Surrogate-model predictions

Compound	Method	Remark	Work of separation [J/m²]
tetragonal SrGa₄(103)/rock-salt TbTe(100) stack	estimated r2SCAN+rVV10	-	0.99
cubic LaNi₂(110)/β-W(100) stack	estimated r2SCAN+rVV10	-	3.91
body-centered tetragonal In(110)/MAX-phase Ti₂AlN(0001) stack	estimated r2SCAN+rVV10	-	2.98
β′-NbRu(101)/hexagonal PtSn(101̄1) stack	estimated r2SCAN+rVV10	-	3.3
P63/mmc Er(10-10) on I4/mmm ZrAl3(001)	estimated r2SCAN+rVV10	-	2.92
P63/mmc Sr(10-10) on Pm-3m FeCo(110)	estimated r2SCAN+rVV10	-	2.28
orthorhombic ScSi(111)/trigonal HfS₂(0001) stack	estimated r2SCAN+rVV10	this method failed a lab check: work of separation	0.7
Cmcm YSi(001) on Fd-3m ZrW2(100)	estimated r2SCAN+rVV10	-	3.44
fcc Ac(100)/cubic YNiBi(100) stack	estimated r2SCAN+rVV10	this method failed a lab check: work of separation	1.79
Cmcm SrSn(010) on P6/mmm LaGa2(0001)	estimated r2SCAN+rVV10	-	1.3
tetragonal SnF₄(001)/cubic RbF(100) stack	estimated r2SCAN+rVV10	-	0.2
rhombohedral Ti₈C₅(011̄2)/tetragonal Sr₂TiO₄(001) stack	estimated r2SCAN+rVV10	this method failed a lab check: work of separation	1.3
tetragonal BaNb₄O₆(001)/tetragonal SrS₂(001) stack	estimated r2SCAN+rVV10	this method failed a lab check: work of separation	2.03
Fm-3m ScSe(100) on I-42d AgAlS2(101)	estimated r2SCAN+rVV10	this method failed a lab check: work of separation	0.71
orthorhombic antiperovskite Ba₃GeO(010)/tetragonal ZrO₂(100) stack	estimated r2SCAN+rVV10	-	1.4
P6/mmm TaB2(0001) on I41/amd Mg2NF(101)	estimated r2SCAN+rVV10	this method failed a lab check: work of separation	1.24